{"compound": "CaGa on top of a-HfO2", "method": "ML-r²SCAN", "remark": "a learned potential made the glass; this method failed a lab check", "effective metal work function [eV]": 3.25}
{"compound": "amorphous Hf53Zr25Ba22 oxide", "method": "ML-r²SCAN", "remark": "a learned potential made the glass", "ε(0)": 17.8}
{"compound": "monoclinic Pb6Rb2KCl15", "space_group": "C2, No. 5", "method": "ML-r²SCAN+rVV10", "electron band mass [m0]": 0.90}
{"compound": "amorphous Ni0.66Co0.23Si0.11", "method": "ML-r²SCAN", "remark": "a learned potential made the glass", "energy of formation [eV per atom]": -0.04}
{"compound": "amorphous Ge6Se39Te55", "method": "ML-r²SCAN+rVV10", "remark": "a learned potential made the glass", "energy of formation [eV per atom]": 0.07}
{"compound": "hexagonal InCr3Mn3Ge4S", "space_group": "P6/mmm, No. 191", "method": "ML-r²SCAN, quasi-harmonic to first order", "r2SCAN-calculated average linear thermal expansivity at room temperature [ppm/°C]": 16.4}
{"compound": "trigonal SnTi3CN", "space_group": "P-3m1, No. 164", "system": "neutral N vacancy, N-rich regime", "method": "ML-r²SCAN", "energy of formation [eV]": 3.79}
{"compound": "amorphous Si0.57La0.28Sr0.15O1.71", "method": "ML-HSE06", "remark": "a learned potential made the glass", "predicted band gap including tail states [eV]": 5.69}